Surrogate-model predictions

Formula & Space group & Case & Functional & Result \\
\hline
CuAu-I ordered InGaAs2 & - & complex of substitutional Si on the In site and a single Ni atom replacing Ga at nearest-neighbour separation, an ordered alloy & ML-estimated HSE06 & fixed-charge binding energy for Ni_Ga(-1) + Si_In(+1) → Ni_Ga–Si_In(0) 0.24 eV \\
fluorite CaF2 & - & Ni_Ca-Sc_Ca complex & ML-predicted HSE06 & binding energy for Ni_Ca(-2) + Sc_Ca(-1) → Ni_Ca–Sc_Ca(-3) 0.05 eV \\
bixbyite In2O3 & Ia-3 & nearest-neighbor pair of an extra, interstitial Cr atom and substitutional F on the O sublattice & estimated HSE06 & binding energy of the pair in charge state +1 0.12 eV \\
α-Al2O3 & R-3c & Fe on Al's site next to Y on Al's site & ML-HSE06 & binding energy associated with Fe_Al(+1) + Y_Al(0) → Fe_Al–Y_Al(+1) 0.34 eV \\
zinc-blende CdTe & F-43m & complex of substitutional P on the Cd sublattice and Si at a Cd site & ML-estimated HSE06 & binding energy (positive if they attract) (P_Cd(-1) + Si_Cd(+2) → P_Cd–Si_Cd(+1)) 0.79 eV \\
wurtzite GaN & - & lithium on the gallium site paired with sodium on the gallium site & ML-HSE06 & binding energy (positive if they attract) (between neutral defects) 1.82 eV \\
diamond cubic Si & Fd-3m & As on Si's site next to interstitial vanadium (V, which isn't a vacancy) & ML-HSE06 & E$_{bind}$ (neutral pair from neutral constituents, positive means attraction) 0.49 eV \\
anatase TiO2 & - & C replacing an O atom next to substitutional Nb on the Ti sublattice & ML-predicted HSE06 & binding energy (Fermi level at mid-gap) -0.47 eV \\